Neural-network predictions for possibly hypothetical materials.

crystal & theory & result \\
\hline
cubic C(100)/Cs2SnCl6(111) stack & ML-r2SCAN+rVV10 with HSE06 band edges & barrier height for holes going from C to Cs2SnCl6 1.4 eV \\
AlInAs2(001) [zincblende (100)]/SnO2(100) stack, coincidence cell 2 & ML-r2SCAN+rVV10 with HSE06 band edges & barrier height for holes going from AlInAs2 to SnO2 3.3 eV \\